compound  theory  remark  barrier height ΦBn [eV]
silicon(100)–ScNi5 interface  ML-r²SCAN with HSE06 band edges  this method failed a lab check  0.39
Sn4As3 on AlGaAs2(001)  ML-r²SCAN with HSE06 band edges  this method failed a lab check  0.94
Zr2Si on β-Ga2O3(-201)  ML-r²SCAN with HSE06 band edges  this method failed a lab check  -0.23
SiGe(100)–V3Pd interface  ML-r²SCAN with HSE06 band edges  this method failed a lab check  0.63
6H-SiC(0001)–nickel germanide interface  ML-r²SCAN with HSE06 band edges  this method failed a lab check  1.21
Ti2In5 on c-BN(001)  ML-r²SCAN with HSE06 band edges  this method failed a lab check  2.92
aluminum nitride (0001)–gold diantimonide interface  ML-r²SCAN with HSE06 band edges  this method failed a lab check  2.11
silicon(100)–Nb3Ir interface, with As segregation  ML-r²SCAN with HSE06 band edges  this method failed a lab check  0.37
aluminum arsenide (110)–erbium monosulfide interface  ML-r²SCAN with HSE06 band edges  this method failed a lab check; 4f levels left out  1.07
zinc oxide (0001)–Sc3Si5 interface  ML-r²SCAN with HSE06 band edges  this method failed a lab check  -0.60
LaRu2 on Ge(111)  ML-r²SCAN with HSE06 band edges  this method failed a lab check  0.53
aluminum nitride (0001)–Nb2AlC interface  ML-r²SCAN with HSE06 band edges  this method failed a lab check  2.20
silicon(100)–niobium dihydride interface  ML-r²SCAN with HSE06 band edges  this method failed a lab check  0.37
germanium(110)–palladium diarsenide interface  ML-r²SCAN with HSE06 band edges  this method failed a lab check  0.62
CdZnTe2(110)–HfGe interface  ML-r²SCAN with HSE06 band edges  this method failed a lab check  0.48
N-terminated diamond(100)–ZrRu interface  ML-r²SCAN with HSE06 band edges  this method failed a lab check  3.46